Approximate values from a learned model for materials that may not exist

Crystal, Theory, Remark, Electron injection barrier [eV]
WRh3 in contact with InGaAs2 (001), ML-r²SCAN with HSE06 band edges, this method failed a lab check, 0.05
ScIn3 on InGaAs2(001), ML-r²SCAN with HSE06 band edges, this method failed a lab check, -0.40
CuGa2 in contact with diamond (111), ML-r²SCAN with HSE06 band edges, this method failed a lab check, 4.36
LaOs2 in contact with 4H-SiC (000-1), ML-r²SCAN with HSE06 band edges, this method failed a lab check, 1.54
TiPt8 in contact with diamond (111), ML-r²SCAN with HSE06 band edges, this method failed a lab check, 4.28
TiIr3 in contact with AlGaN2 (0001), ML-r²SCAN with HSE06 band edges, this method failed a lab check, 2.00
titanium silicon carbide in contact with gallium nitride (10-10), ML-r²SCAN with HSE06 band edges, this method failed a lab check, 0.68
TiPt8 on c-BN(110), ML-r²SCAN with HSE06 band edges, this method failed a lab check, 3.21